Output of a DFT surrogate for known or invented materials:

With ML-r2SCAN+U, we obtain for C2CoF8 in P1 a Poisson's ratio of 0.25.
Calculations on Ni$_2$ScAsO$_6$ in R3 with ML-r2SCAN+U yield a Poisson's ratio of 0.29.
Calculations on TiGaAl$_2$ intermetallic in Pmc2$_1$ with ML-DFT (r2SCAN) yield a Poisson's ratio of 0.21.
With ML-r2SCAN+rVV10, we obtain for FrAtBr2 in R-3m a Poisson's ratio of 0.31.
Calculations on FePd$_7$Be$_8$ intermetallic in I4$_1$32 with ML-DFT (r2SCAN) yield a Poisson's ratio of 0.31.
With ML-DFT (r2SCAN), we obtain for Sc4P3S in Pm-3m a Poisson's ratio of 0.21.
With ML-DFT (r2SCAN), we obtain for Sr3AlO in Pm-3m a Poisson's ratio of 0.23.
With ML-DFT (r2SCAN), we obtain for Cs2MgCu3As4 in P-4m2 a Poisson's ratio of 0.28.
Calculations on Ti$_2$NiRh$_3$ intermetallic in Cmmm with ML-DFT (r2SCAN) yield a Poisson's ratio of 0.32.
Calculations on BiAu2Y6 in Fmmm with ML-DFT (r2SCAN) yield a Poisson's ratio of 0.30.
With ML-DFT (r2SCAN), we obtain for Au$_4$PdAl$_5$ intermetallic in P4/mmm a Poisson's ratio of 0.41.
With ML-DFT (r2SCAN), we obtain for dysprosium iridium antimonide (DyIrSb$_2$) in Immm a Poisson's ratio of 0.30.